Surrogate-model predictions

With ML-r²SCAN+rVV10, we obtain for a TlInTe2(110)/tetragonal GeO2(100) junction a work of separation of 0.37 J/m².
Calculations on a W5Si3(100)/BaBr2(100) junction with ML-r²SCAN+rVV10 (remark: this method failed a lab check: work of separation) yield a work of separation of 0.72 J/m².
With ML-r²SCAN+rVV10, we obtain for a ZnSiN2(010)/AgYTe2(001) junction a work of separation of 1 J/m².
With ML-r²SCAN+rVV10, we obtain for a Nb(110)/Ag2BaGeS4(001) junction (remark: this method failed a lab check: work of separation) a work of separation of 2.46 J/m².
Calculations on Fd-3m NdPt2(100) on P63/mmc Dy(10-10) with ML-r²SCAN+rVV10 yield a work of separation of 3.42 J/m².
Calculations on a PdCoO2(01-12)/Co2B(101) junction with ML-r²SCAN+rVV10 yield a work of separation of 2.71 J/m².
Calculations on a GaF3(0001)/LaCuOSe(101) junction with ML-r²SCAN+rVV10 yield a work of separation of 1.33 J/m².
With ML-r²SCAN+rVV10, we obtain for P63/mmc Nb2AlC(0001) on P6422 TaSi2(10-10) a work of separation of 4.34 J/m².